# Estimates from a network trained on simulations for known or invented materials

Li2Tl2IrRuBr12 [Cm] | ML-r²SCAN+rVV10 | hole eff. mass: 3.14 m0
Ca4Se3S [R3m] | ML-r²SCAN+rVV10 | hole eff. mass: 3.01 m0
Nb3Tc2Hg2Br16 [P-1] | ML-r²SCAN+rVV10 | hole eff. mass: 6.0 m0
RbRe3Br10 [C2/m] | ML-r²SCAN+rVV10 | hole eff. mass: 10.4 m0
C7H9N2O4P [P-1] | ML-r²SCAN+rVV10 | hole eff. mass: 9.0 m0
K3LiZnSeO6 [C2] | ML-r2SCAN | hole eff. mass: 6.7 m0
Tb3CoGaS7 [P63] | ML-r2SCAN | hole eff. mass: 3.7 m0
C12H10ClNO2Ru [P-1] | ML-r²SCAN+rVV10 | hole eff. mass: 18.3 m0
ordered Cs0.5K0.5RbThSe3 [I-4] | ML-r²SCAN+rVV10 | hole eff. mass: 2.22 m0
Cs2LiAsSe4 [I-4] | ML-r²SCAN+rVV10 | hole eff. mass: 1.73 m0
ordered Cs0.5Na0.5ZnBr3 [C2/c] | ML-r²SCAN+rVV10 | hole eff. mass: 2.86 m0
MgAl3CuTeSe5 [P-1] | ML-r²SCAN+rVV10 | hole eff. mass: 1.92 m0
NiMo2O7 [Pc] | ML-r²SCAN+U | hole eff. mass: 5.3 m0
RbSBr3 [P1] | ML-r²SCAN+rVV10 | hole eff. mass: 2.93 m0
Ag2CoBr4 [I-42m] | ML-r²SCAN+U+rVV10 | hole eff. mass: 2.07 m0
Ba2SnTe2S2 [P21/m] | ML-r²SCAN+rVV10 | hole eff. mass: 0.55 m0
ordered Rb1.5Cs0.5AgAs [P-1] | ML-r²SCAN+rVV10 | hole eff. mass: 3.5 m0
Bi2ZnSnO6 [Pna21] | ML-r2SCAN | hole eff. mass: 3.6 m0
Ag16Cu8SbO4(PO4)7 [P1] | ML-r²SCAN+rVV10 | hole eff. mass: 9.2 m0
C5H5CoN7O2 [P-1] | ML-r²SCAN+rVV10 | hole eff. mass: 10.3 m0
CsAgBaCl4 [P21/m] | ML-r²SCAN+rVV10 | hole eff. mass: 2.12 m0
Ba3As14 [P21/c] | ML-r2SCAN | hole eff. mass: 1.76 m0
Ba2BiAlO5 [Pmc21] | ML-r2SCAN | hole eff. mass: 3.5 m0
H14PdC4I2Cl6O6 [P-1] | ML-r²SCAN+rVV10 | hole eff. mass: 6.2 m0
Na3Mg2TaO6 [C2/m] | ML-r2SCAN | hole eff. mass: 3.4 m0
Ga6UO12 [R-3] | ML-r2SCAN | hole eff. mass: 3.8 m0
Bi2FeO4Cl [P4/mmm] | ML-r2SCAN | hole eff. mass: 1.17 m0
C19H15NO5 [P21/c] | ML-r²SCAN+rVV10, averaged at 300 K | mean hole effective mass m_h*: 9.6 m0
W9O10 [P-1] | ML-r²SCAN+U | hole eff. mass: 2.81 m0
K2CaSnI6 [P21] | ML-r²SCAN+rVV10 | hole eff. mass: 1.94 m0
LaAl3O6 [C2/c] | ML-r2SCAN | hole eff. mass: 2.71 m0
Na2H(TiO3)2 [P-4m2] | ML-r2SCAN | hole eff. mass: 3.6 m0